Estimates, from a fitted model

Columns: ML-estimated shear modulus [GPa]; ML-estimated formation enthalpy [eV/atom]; ML-estimated volume per atom [Å³]; ML-estimated bulk modulus B [GPa]; ML-estimated Debye temperature [K]
Ni0.64Zn2.36O4: 55 -1.44 10.5 159 445
Be24Ti2Mg3: 107 -0.12 9.8 106 945
Sm4Ge4In: 42.6 -0.87 24 75 265
Cu2O0.86N0.14: 10.7 -0.46 13.2 109 184
AlPH2: 20.7 -0.28 15.5 24.7 424
LiAsS2O9: 25.2 -1.60 12.3 34.3 403
Ca2.99Mg0.01Fe1.99Al0.01Si3O12: 89 -2.99 11.0 156 726
Imm2 Cu2Al0.03Ge0.97Se3: 23.1 -0.31 22 54 248
Rb0.04K0.96: 0.98 -0.01 76 3.31 86.9
P63/mmc Dy0.85Sm0.15: 22.1 -0.04 32 40.1 170
Mn2.43Fe0.47Ca0.12Al1.97Ti0.01Si3O12: 96 -2.93 9.8 177 724
Li0.95Na0.05O3: 22.0 -0.66 10.1 29.2 444
Cu0.03Rh0.97: 140 0.02 13.8 261 482
YCo4.79Fe0.21: 52 -0.16 14.0 131 357
Pd2AlV: 45.8 -0.49 14.4 163 260
ZnCd2CuSe4: 19.6 -0.62 25 55 211